Machine-learning estimates for real and hypothetical materials (not simulated directly).

[ML-r²SCAN] HoGaH6 (R-3m): electron band mass = 0.37 m_e
[ML-r2SCAN+U] lithium tungsten oxide (Li15W4O20) (P-1): electron band mass = 9.6 m_e
[ML-r²SCAN] V6Zn2Cu4NO23 (Cm): electron band mass = 7.3 m_e
[ML-r2SCAN+rVV10] rubidium calcium iodide (Rb3Ca2I7) (I4/mmm): electron band mass = 0.48 m_e
[ML-r2SCAN+rVV10] actinium tin iodide (Ac2SnI2) (R-3m): electron band mass = 0.41 m_e
[ML-r2SCAN+U] AlAsCoO5 (P2_1/c): electron band mass = 0.47 m_e
[ML-r2SCAN+rVV10] K10SrSn3As8 (I41/acd): electron band mass = 0.35 m_e
[ML-r2SCAN+rVV10] BiIn3Te6 (C2/m): electron band mass = 0.274 m_e
[ML-r2SCAN+rVV10] Ge4O24V6Zn (R-3): electron band mass = 7.9 m_e
[ML-r²SCAN] I3IrO8 (P63mc): electron band mass = 1.42 m_e
[ML-r²SCAN] Cr3O16Pu3ScTe (P4_2/nnm): electron band mass = 8.8 m_e
[ML-r2SCAN+rVV10] indium gallium telluride (InGaTe3) (Cm): electron band mass = 0.268 m_e
[ML-r2SCAN+rVV10] Na2O6Sr2Zr (R-3m): electron band mass = 1.22 m_e
[ML-r2SCAN+rVV10] C4H7N3O4S (Pbcm): electron band mass = 5.6 m_e
[ML-r²SCAN] AsNa4S8Sb3 (R-3m): electron band mass = 0.37 m_e
[ML-r2SCAN+rVV10] C16H13ClO2S (P-1): electron band mass = 7.3 m_e
[ML-r2SCAN+rVV10] C15H11NO2 (P21): electron band mass = 6.5 m_e
[ML-r²SCAN] AlBH5NO9P2 (P2_1/c): electron band mass = 0.54 m_e
[ML-r²SCAN] potassium uranium plutonium nitride (K2UPuN4) (P2/m): electron band mass = 4.3 m_e
[ML-r2SCAN+rVV10] H6NO8V (P-1): electron band mass = 12.7 m_e
[ML-r2SCAN+rVV10] Si13H16CNO2 (P2_1): electron band mass = 2.8 m_e
[ML-r²SCAN] lithium tin selenide (Li4SnSe4) (Pnma): electron band mass = 0.75 m_e
[ML-r²SCAN] F2ORu (Cmmm): electron band mass = 1.28 m_e
[ML-r2SCAN+rVV10] FrLi2CuSe2 (I4/mmm): electron band mass = 0.36 m_e